Machine-learning estimates, not calculations

Task: estimate the surrogate r²SCAN+rVV10 result for P63/mmc NiSb(10-11) on Fm-3m Rh(100).
Answer: ideal work of separation (W_sep) 3.35 J m-2

Q: What does surrogate r²SCAN+rVV10 give for ScSi(010) [Cmcm]/YCu₅(10-10) [P6/mmm]?
A: The ideal work of separation (W_sep) is 2.48 J m-2.

Task: estimate the surrogate r²SCAN+rVV10 result for WC(10-10) [P-6m2]/LaN(100) [Fm-3m] (remark: this method failed a lab check: work of separation).
Answer: ideal work of separation (W_sep) 1.77 J m-2

Task: estimate the surrogate r²SCAN+rVV10 result for Pm-3m SrMg(110) on Cmcm NaAlF4(010) (remark: this method failed a lab check: work of separation).
Answer: ideal work of separation (W_sep) 0.32 J m-2

Task: estimate the surrogate r²SCAN+rVV10 result for NiSi₂(110) [Fm-3m]/Ag(111) [Fm-3m].
Answer: ideal work of separation (W_sep) 1.95 J m-2

Task: estimate the surrogate r²SCAN+rVV10 result for Li₃Sb(111) [Fm-3m]/BaH₂(001) [Pnma].
Answer: ideal work of separation (W_sep) 0.79 J m-2

Q: What does surrogate r²SCAN+rVV10 give for NiSb(10-11) [P6₃/mmc]/Co₂FeSi(111) [Fm-3m]?
A: The ideal work of separation (W_sep) is 3.32 J m-2.

Q: What does surrogate r²SCAN+rVV10 give for Au(100) [Fm-3m]/SrNbO₃(010) [Pnma]?
A: The ideal work of separation (W_sep) is 2.02 J m-2.

Task: estimate the surrogate r²SCAN+rVV10 result for YNi₂(100) [Fd-3m]/Ir₃Si₄(100) [Pnma].
Answer: ideal work of separation (W_sep) 3.73 J m-2

Task: estimate the surrogate r²SCAN+rVV10 result for ZnF₂(100) [P4₂/mnm]/Rb₃AuO(110) [Pm-3m].
Answer: ideal work of separation (W_sep) 0.62 J m-2

Task: estimate the surrogate r²SCAN+rVV10 result for V₃B₂(110) [P4/mbm]/LiTl(110) [Pm-3m].
Answer: ideal work of separation (W_sep) 2.63 J m-2

Task: estimate the surrogate r²SCAN+rVV10 result for La(0001) [P6₃/mmc]/Fe₃O₄(111) [Fd-3m].
Answer: ideal work of separation (W_sep) 2.64 J m-2